Machine-learning estimates, not calculations

Q: What does estimated r2SCAN+rVV10 give for NiB(010) [Cmcm] on top of NaInSe2(10-14) [R-3m] (remark: this method failed a lab check: work of separation)?
A: The ideal work of separation (W_sep) is 0.74 J/m².

Task: estimate the estimated r2SCAN+rVV10 result for La2BiO2(103) [I4/mmm] on top of NdHg(111) [Pm-3m].
Answer: ideal work of separation (W_sep) 1.47 J/m²

Task: estimate the estimated r2SCAN+rVV10 result for Y5Si3(0001) [P63/mcm] on top of WC(10-10) [P-6m2].
Answer: ideal work of separation (W_sep) 3.02 J/m²

Q: What does estimated r2SCAN+rVV10 give for Hf(10-10) [P63/mmc] on top of IrGe(001) [Pnma]?
A: The ideal work of separation (W_sep) is 4.28 J/m².

Task: estimate the estimated r2SCAN+rVV10 result for YIr2(110) [Fd-3m] on top of Sc3InN(110) [Pm-3m].
Answer: ideal work of separation (W_sep) 3.54 J/m²

Task: estimate the estimated r2SCAN+rVV10 result for I4/mcm Nb5Si3(101) on I-4 Ti3Ge(101).
Answer: ideal work of separation (W_sep) 4.34 J/m²

Task: estimate the estimated r2SCAN+rVV10 result for SnTe(100) [Fm-3m] on top of KMgF3(100) [Pm-3m].
Answer: ideal work of separation (W_sep) 0.27 J/m²

Q: What does estimated r2SCAN+rVV10 give for ZrSe3(101) [P21/m] on top of Cu3VSe4(100) [P-43m]?
A: The ideal work of separation (W_sep) is 0.58 J/m².

Q: What does estimated r2SCAN+rVV10 give for Ir(110) [Fm-3m] on top of CoSn(20-21) [P6/mmm]?
A: The ideal work of separation (W_sep) is 3.86 J/m².

Q: What does estimated r2SCAN+rVV10 give for AgGaTe2(110) [I-42d] on top of AgAlO2(10-10) [P63/mmc]?
A: The ideal work of separation (W_sep) is 0.62 J/m².

Task: estimate the estimated r2SCAN+rVV10 result for Si(100) [Fd-3m] on top of CaP(10-10) [P-62m].
Answer: ideal work of separation (W_sep) 1.87 J/m²

Q: What does estimated r2SCAN+rVV10 give for I4/mcm W2B(001) on Fm-3m Au(111)?
A: The ideal work of separation (W_sep) is 3.9 J/m².

Q: What does estimated r2SCAN+rVV10 give for W(111) [Im-3m] on top of TlErS2(0001) [R-3m] (remark: this method failed a lab check: work of separation)?
A: The ideal work of separation (W_sep) is 1.07 J/m².

Q: What does estimated r2SCAN+rVV10 give for SrTl(100) [Pm-3m] on top of BiCuS2(001) [Pnma] (remark: this method failed a lab check: work of separation)?
A: The ideal work of separation (W_sep) is 2.27 J/m².

Q: What does estimated r2SCAN+rVV10 give for I41md NbAs(001) on Pa-3 ZnSe2(110) (remark: this method failed a lab check: work of separation)?
A: The ideal work of separation (W_sep) is 2.89 J/m².

Q: What does estimated r2SCAN+rVV10 give for YbSi2(11-20) [P6/mmm] on top of Cs2S3(110) [Cmc21] (remark: this method failed a lab check: work of separation)?
A: The ideal work of separation (W_sep) is 0.58 J/m².

Q: What does estimated r2SCAN+rVV10 give for CuCl(100) [F-43m] on top of La2Sn2O7(100) [Fd-3m]?
A: The ideal work of separation (W_sep) is 1.78 J/m².

Q: What does estimated r2SCAN+rVV10 give for MnPt(101) [P4/mmm] on top of Ti3Al(10-10) [P63/mmc]?
A: The ideal work of separation (W_sep) is 4.23 J/m².

Q: What does estimated r2SCAN+rVV10 give for R-3m PtCoO2(01-12) on P63/mmc Sr(0001)?
A: The ideal work of separation (W_sep) is 2.39 J/m².

Task: estimate the estimated r2SCAN+rVV10 result for Pnma Pt2Ge3(100) on P-6m2 TaN(10-10).
Answer: ideal work of separation (W_sep) 1.69 J/m²

Q: What does estimated r2SCAN+rVV10 give for Ir(100) [Fm-3m] on top of CaBr2(100) [Pnnm] (remark: this method failed a lab check: work of separation)?
A: The ideal work of separation (W_sep) is 0.86 J/m².

Q: What does estimated r2SCAN+rVV10 give for P63/mmc K3Bi(0001) on C2/m MnPS3(001)?
A: The ideal work of separation (W_sep) is 0.49 J/m².

Q: What does estimated r2SCAN+rVV10 give for LaSn3(100) [Pm-3m] on top of TiAl3(101) [I4/mmm]?
A: The ideal work of separation (W_sep) is 2.35 J/m².

Task: estimate the estimated r2SCAN+rVV10 result for V3Si(110) [Pm-3n] on top of MgGeAs2(110) [I-42d] (remark: this method failed a lab check: work of separation).
Answer: ideal work of separation (W_sep) 3.57 J/m²